Surrogate-model predictions

CoAl (110) in contact with Ti-terminated Ti2SC (0001) (211 MAX type) by ML-estimated r2SCAN+rVV10 (remark: this method has passed no lab check, and failed one on pairs that react) → work of separation 4.56 J/m²
P63/mcm Nb5N6(10-10) on Fm-3m HfC(100) by ML-estimated r2SCAN+rVV10 → work of separation 2.5 J/m²
P6_3/mmc Be (10-11) on a P6_3/mcm Sc5Si3 (0001) substrate by ML-estimated r2SCAN+rVV10 → work of separation 2.56 J/m²
P6_3/mcm Hf5Ge3 (0001) on a P-3m1 Ti2O (0001) substrate by ML-estimated r2SCAN+rVV10 → work of separation 3.93 J/m²
Pm-3m HoRh (111) on a Cmcm YGe (001) substrate by ML-estimated r2SCAN+rVV10 → work of separation 2.74 J/m²
Pm-3m ScF3 (110) on a Pa-3 MgTe2 (110) substrate by ML-estimated r2SCAN+rVV10 → work of separation 0.92 J/m²
I4/mcm CuAl2 (101) on a Fm-3m Xe (111) substrate by ML-estimated r2SCAN+rVV10 (remark: this method failed a lab check: work of separation) → work of separation 0.19 J/m²
Pm-3m Ca3PN (110) on a P2_12_12_1 ZnO2H2 (001) substrate by ML-estimated r2SCAN+rVV10 → work of separation 0.98 J/m²
Pm-3m Cu3Au (110) on an I4/mmm TiAl3 (112) substrate by ML-estimated r2SCAN+rVV10 → work of separation 2.92 J/m²
Sb(0001) on TaC(001) (rock salt structure) by ML-estimated r2SCAN+rVV10 (remark: this method has passed no lab check, and failed one on pairs that react) → work of separation 0.75 J/m²
Pb(111) on KBr(001) (rock salt structure) by ML-estimated r2SCAN+rVV10 (remark: this method failed a lab check: a work of adhesion's change between two substrates) → work of separation 0.27 J/m²
Im-3m Ra(110) on Fm-3m ZrN(100) by ML-estimated r2SCAN+rVV10 → work of separation 0.74 J/m²
P6_3/mmc Ta2AlC (0001) on a Pnma IrSi (011) substrate by ML-estimated r2SCAN+rVV10 → work of separation 4.76 J/m²
Tl (0001) in contact with V-terminated V3Si (111) (A15 type) by ML-estimated r2SCAN+rVV10 (remark: this method has passed no lab check, and failed one on pairs that react) → work of separation 2.2 J/m²
C2/m Pt3Si (10-1) on a Pm-3m HfIr3 (100) substrate by ML-estimated r2SCAN+rVV10 → work of separation 4.62 J/m²
I4/mmm SnF4 (001) on a Pbca PdS2 (001) substrate by ML-estimated r2SCAN+rVV10 → work of separation 0.26 J/m²
Fd-3m Fe3O4 (100) on a P4/nmm LaCuOS (102) substrate by ML-estimated r2SCAN+rVV10 (remark: this method failed a lab check: work of separation) → work of separation 1.3 J/m²
P-1 Nb2Se9 (001) on a P4/nmm BiOF (001) substrate by ML-estimated r2SCAN+rVV10 → work of separation 0.2 J/m²
P4_2/mnm MoO2 (101) on a Pm-3m SrTiO3 (110) substrate by ML-estimated r2SCAN+rVV10 (remark: this method failed a lab check: work of separation) → work of separation 1.34 J/m²
P6/mmm ZrB2 (10-11) on a R-3m LiPb (10-11) substrate by ML-estimated r2SCAN+rVV10 → work of separation 1.6 J/m²
R-3m PtCoO2 (0001) on a Pm-3n W (110) substrate by ML-estimated r2SCAN+rVV10 → work of separation 7.01 J/m²
Fd-3m LaNi2(110) on P-6m2 WN(10-10) by ML-estimated r2SCAN+rVV10 → work of separation 2.91 J/m²
Fm-3m Co2MnSi (111) on a P6_3/mmc ScTe (10-10) substrate by ML-estimated r2SCAN+rVV10 → work of separation 2.03 J/m²
Fm-3m NdS (100) on a R-3m PtCoO2 (01-12) substrate by ML-estimated r2SCAN+rVV10 → work of separation 2.29 J/m²
Ga (010) in contact with PtSi (210) (MnP type) by ML-estimated r2SCAN+rVV10 (remark: this method has passed no lab check, and failed one on pairs that react) → work of separation 1.99 J/m²
Pm-3m Sr3SnO(100) on P63/mmc Ti2AlN(0001) by ML-estimated r2SCAN+rVV10 → work of separation 2.14 J/m²
I4_1/amd Sn (110) on an I-43d Y2C3 (100) substrate by ML-estimated r2SCAN+rVV10 → work of separation 1.86 J/m²
I4/mcm Ta2Ni(110) on Fddd TiGe2(010) by ML-estimated r2SCAN+rVV10 → work of separation 4.44 J/m²
I4_1/amd SrCu2O2 (100) on a Cm ScAl3N4 (010) [wurtzite (11-20)] substrate by ML-estimated r2SCAN+rVV10 → work of separation 2.32 J/m²
Be (0001) in contact with Sn-terminated SrSnO3 (010) (orthorhombic perovskite type) by ML-estimated r2SCAN+rVV10 (remark: this method failed a lab check: a work of adhesion's change between two substrates) → work of separation 2.36 J/m²
Pm-3m SrTl (110) on a Pm-3m TiRu (100) substrate by ML-estimated r2SCAN+rVV10 → work of separation 2.54 J/m²
Fd-3m SrPd2 (111) on a P-3m1 Ta2C (0001) substrate by ML-estimated r2SCAN+rVV10 → work of separation 2.72 J/m²